{"compound": "RhS6I3", "space_group": "R-3c", "system": "at 300 K", "method": "ML-r2SCAN+rVV10", "lattice thermal conductivity (c) [W/(m K)]": 1.36}
{"compound": "Pt4TeAg", "space_group": "P4/mcc, No. 124", "method": "ML-DFT-r2SCAN", "cohesive energy [eV/atom]": 4.70}